Machine-learning estimates for known or invented materials (not calculations).

Calculations on Ti5CrSn2 (110) (space group I4/mcm, no. 140) with ML-r2SCAN yield a surface energy σ of 1.46 J m-2.
With ML-r2SCAN, we obtain for samarium on top of Ga2AsSb (110) an interface energy E_int of -3.10 J m-2.
Calculations on a Sb dopant on a S site (Sb_{S}) in Ag2BePtS4 (space group I-4, no. 82) (at the chemical potential limit most favorable to the defect) with ML-r2SCAN with HSE06 band edges (remark: further charges may be stable) yield a midgap formation energy of 2.11 eV.
Calculations on a Cl dopant on an O site (Cl_{O}) in BaCaMg2O4 (space group P-1, no. 2) with ML-r2SCAN with HSE06 band edges (remark: further charges may be stable) yield a (+/0) defect level above the top of the valence band of 4.71 eV.
With ML-r2SCAN+rVV10, we obtain for P63/mmc Co(0001) on Pm-3m RbCaF3(110) (remark: this method failed a lab check) a work of separation of 0.68 J m-2.
With ML-r2SCAN+rVV10, we obtain for CsPbCu4Br7 (space group F-43m, no. 216) a formation energy per atom of -0.70 eV/atom.
Calculations on Ta2Zn (space group P42/mnm, no. 136) with ML-r2SCAN yield a modulus of rigidity of 97 GPa.
Calculations on OsBi deposited on a-Al2O3 with ML-r2SCAN (remark: a learned potential made the glass; this method failed a lab check) yield a Φ_m,eff of 4.17 eV.